Values estimated by a neural network for possibly hypothetical materials (not first-principles results)

| Crystal | Space group | System | Functional | Result |
|---|---|---|---|---|
| Sr3TaP3O | Pnma | at 300 K | ML-r2SCAN+rVV10 | lattice thermal conductivity without isotope scattering 4 W/(m·K) |
| SrMg5Bi4 | P-3m1, #164 | 300 K | ML-r²SCAN | lattice thermal conductivity without isotope scattering 1.3 W/(m·K) |
| ScAl2CoO6 | P63cm | - | ML-r²SCAN | r2SCAN-BTE orientationally averaged lattice thermal conductivity at 300 K in the isotopically pure limit 28 W/(m·K) |
| CaGaSnH | P3m1, #156 | - | ML-r2SCAN+rVV10 | r2SCAN-BTE orientationally averaged lattice thermal conductivity at 300 K in the isotopically pure limit 5 W/(m·K) |
| germanous oxide | R3m, #160 | temperature: 300 | ML-r2SCAN+rVV10 | r2SCAN-BTE orientationally averaged lattice thermal conductivity at 300 K in the isotopically pure limit 14 W/(m·K) |
| Zn4MnO5 | P3m1, #156 | 300 K | ML-r2SCAN+U | lattice thermal conductivity without isotope scattering 28 W/(m·K) |
| K16Si3Hg5Sb6Te20 | P-1, #2 | 300 K | ML-r2SCAN+rVV10 | lattice thermal conductivity without isotope scattering 0.26 W/(m·K) |
| LiNi2AgP6O18 | Imm2, #44 | 300 K | ML-r²SCAN | lattice thermal conductivity without isotope scattering 1.6 W/(m·K) |
| Nb2Te2O9 | Cc, #9 | 300 K | ML-r²SCAN | lattice thermal conductivity without isotope scattering 1.9 W/(m·K) |
| CrSiTeO8 | C2221, #20 | 300 K | ML-r²SCAN | lattice thermal conductivity without isotope scattering 4 W/(m·K) |
| NiDy2PdO5 | P4/mbm, #127 | 300 K | ML-r²SCAN | lattice thermal conductivity without isotope scattering 5 W/(m·K) |
| NaCr3FeSeO12 | Pbca, #61 | 300 K | ML-r2SCAN+U | lattice thermal conductivity without isotope scattering 1.8 W/(m·K) |
| Na2Sr3Ag6PdO9 | P-421c, #114 | - | ML-r²SCAN | r2SCAN-BTE orientationally averaged lattice thermal conductivity at 300 K in the isotopically pure limit 1.6 W/(m·K) |
| zinc diarsenide | P43212, #96 | temperature: 300 | ML-r²SCAN | r2SCAN-BTE orientationally averaged lattice thermal conductivity at 300 K in the isotopically pure limit 11 W/(m·K) |
| Mg6VO8 | I4/mmm, #139 | 300 K | ML-r²SCAN | lattice thermal conductivity without isotope scattering 17 W/(m·K) |
| Lu2Y2C3 | I213, #199 | temperature: 300 | ML-r²SCAN | r2SCAN-BTE orientationally averaged lattice thermal conductivity at 300 K in the isotopically pure limit 2.8 W/(m·K) |